Estimated by a model fitted to DFT

compound	theory	remark	result
V(110)/Pd2Si(0001)	ML-predicted r2SCAN+rVV10	this method has passed no lab check, and failed one on pairs that react	reversible work per unit area to separate the interface into two free surfaces 4 J/m^2
P-421c Pd4Se(110) on Fm-3m Au(111)	ML-predicted r2SCAN+rVV10	-	work per unit area to separate the interface into two free surfaces 2.7 J/m^2
cubic YH2(110)/C11b TaNi2(001) junction	ML-predicted r2SCAN+rVV10	-	work per unit area to separate the interface into two free surfaces 2.5 J/m^2
P-6m2 NbN(10-10) on Pm-3m ScPd3(100)	ML-predicted r2SCAN+rVV10	-	work per unit area to separate the interface into two free surfaces 3.1 J/m^2
cubic Li2S(110)/cubic Si(100) junction	ML-predicted r2SCAN+rVV10	-	work per unit area to separate the interface into two free surfaces 1.3 J/m^2
cubic TmAu(110)/full-Heusler Co2MnSn(111) junction	ML-predicted r2SCAN+rVV10	-	work per unit area to separate the interface into two free surfaces 3.3 J/m^2
monoclinic Pt3Si(10-1)/body-centered cubic Nb(110) junction	ML-predicted r2SCAN+rVV10	-	work per unit area to separate the interface into two free surfaces 4.6 J/m^2
P4/nmm ZrSiS(001) on Im-3m Cs(100)	ML-predicted r2SCAN+rVV10	-	work per unit area to separate the interface into two free surfaces 0.8 J/m^2
hexagonal LiPd(0001)/hexagonal Ti2AlC(0001) junction	ML-predicted r2SCAN+rVV10	-	work per unit area to separate the interface into two free surfaces 4.4 J/m^2
hexagonal GaN(10-10)/cubic CaO(100) junction	ML-predicted r2SCAN+rVV10	-	work per unit area to separate the interface into two free surfaces 1 J/m^2
rhombohedral Ti2O3(0001)/cubic Mg2Ge(110) junction	ML-predicted r2SCAN+rVV10	this method failed a lab check: work of separation	work per unit area to separate the interface into two free surfaces 1.6 J/m^2
layered hexagonal MgMoN2(0001)/orthorhombic ScAlN2(100) [wurtzite (11-20)] junction	ML-predicted r2SCAN+rVV10	-	work per unit area to separate the interface into two free surfaces 2.2 J/m^2
cubic AuZn(110)/orthorhombic Pd3Te2(010) junction	ML-predicted r2SCAN+rVV10	-	work per unit area to separate the interface into two free surfaces 1.9 J/m^2
trigonal ZrTe2(0001)/hexagonal Ru(0001) junction	ML-predicted r2SCAN+rVV10	-	work per unit area to separate the interface into two free surfaces 1.5 J/m^2
Na(110) on PbO(001) (litharge structure)	ML-predicted r2SCAN+rVV10	this method failed a lab check: a work of adhesion's change between two substrates	reversible work per unit area to separate the interface into two free surfaces 0.3 J/m^2
tetragonal CuInSe2(101)/tetragonal ZnGeAs2(101) junction	ML-predicted r2SCAN+rVV10	-	work per unit area to separate the interface into two free surfaces 0.9 J/m^2
hexagonal NbSe2(0001)/antiferroelectric PbZrO3(011) junction	ML-predicted r2SCAN+rVV10	this method failed a lab check: work of separation	work per unit area to separate the interface into two free surfaces 0.3 J/m^2
α-Ti3AlC2(0001)/cubic Ba3SnO(110) junction	ML-predicted r2SCAN+rVV10	-	work per unit area to separate the interface into two free surfaces 1.5 J/m^2
cubic MgAu(111)/tetragonal NbPd3(101) junction	ML-predicted r2SCAN+rVV10	-	work per unit area to separate the interface into two free surfaces 3.2 J/m^2
face-centered cubic Al(111)/L12 VRh3(100) junction	ML-predicted r2SCAN+rVV10	-	work per unit area to separate the interface into two free surfaces 4.9 J/m^2
tetragonal SrNb4O6(001)/monoclinic Pt3Si(11-1) junction	ML-predicted r2SCAN+rVV10	-	work per unit area to separate the interface into two free surfaces 2 J/m^2
Ag(001)/Ta2O5(110)	ML-predicted r2SCAN+rVV10	this method failed a lab check: a work of adhesion's change between two substrates	reversible work per unit area to separate the interface into two free surfaces 0.8 J/m^2
P6/mmm YSi2(10-11) on Cmm2 V2MoO8(010)	ML-predicted r2SCAN+rVV10	this method failed a lab check: work of separation	work per unit area to separate the interface into two free surfaces 2.1 J/m^2
C11b TaNi2(110)/rhombohedral RbYS2(10-14) junction	ML-predicted r2SCAN+rVV10	this method failed a lab check: work of separation	work per unit area to separate the interface into two free surfaces 1.3 J/m^2
orthorhombic RbO(011)/trigonal La2O3(0001) junction	ML-predicted r2SCAN+rVV10	-	work per unit area to separate the interface into two free surfaces 0.3 J/m^2
Fm-3m Pt(111) on Fm-3m K2PdCl6(111)	ML-predicted r2SCAN+rVV10	this method failed a lab check: work of separation	work per unit area to separate the interface into two free surfaces 1 J/m^2
tetragonal TiAl3(112)/rhombohedral NaHF2(11-20) junction	ML-predicted r2SCAN+rVV10	this method failed a lab check: work of separation	work per unit area to separate the interface into two free surfaces 0.8 J/m^2
Pnma Pd3B(010) on Pm-3m MgAg(110)	ML-predicted r2SCAN+rVV10	-	work per unit area to separate the interface into two free surfaces 2.9 J/m^2
F-43m HfPdSn(100) on Cmc21 Mg2PN3(100)	ML-predicted r2SCAN+rVV10	-	work per unit area to separate the interface into two free surfaces 1.1 J/m^2
tetragonal CaMoO4(001)/t-HfO2(001) junction	ML-predicted r2SCAN+rVV10	-	work per unit area to separate the interface into two free surfaces 1.4 J/m^2
orthorhombic NiSi(011)/monoclinic GaTe(20-1) junction	ML-predicted r2SCAN+rVV10	this method failed a lab check: work of separation	work per unit area to separate the interface into two free surfaces 0.4 J/m^2
body-centered cubic W(110)/orthorhombic CoB(210) junction	ML-predicted r2SCAN+rVV10	-	work per unit area to separate the interface into two free surfaces 5.3 J/m^2